{"formula": "Y3Ta3Ti3Al2O21", "sg": "Pna21", "xc": "ML-r2SCAN meta-GGA", "G [GPa]": 93}